Source of all values: a machine-learned model estimating the named method's output, not calculations or measurements. Some random noise has been added.

For a system consisting of the cadmium-zinc pair (Cd_Si–Zn_i) in quartz (silicon dioxide) (P3_221), the ML-estimated HSE E_bind (neutral pair from neutral constituents, isolated defects minus complex) is about 7.08 eV.
Result for the nearest-neighbour pair of a vacancy left by a missing S atom and Te at a site normally held by S in 1L-WS₂, ML-estimated HSE level, pair stabilization energy (energy saved by combining two neutral defects into a neutral complex): 1.0 eV.
The value we adopt for the ML-estimated r²SCAN minimum segregation energy (interface minus semiconductor interior, at the most favourable site) of the Zn-on-Si substitution at an interface site in the W₅Si₃/Si (111) stack (remark: an idealized interface) is -1.8 eV.
Question: For the complex formed by Pd substituting for Mo and Zr in an interstitial position (Pd_Mo–Zr_i) in 2H-molybdenum disulphide, what is the binding energy (positive if they attract) (between neutral defects) in ML-estimated HSE? Answer: 2.25 eV.
